Output of a DFT surrogate for known or invented materials.

Calculations on a neutral Ir monovacancy in intermetallic Ca6Ir2Ga (space group Immm, No. 71) (Ir-rich growth conditions) with ML-DFT-r2SCAN yield a formation energy of 1.02 eV.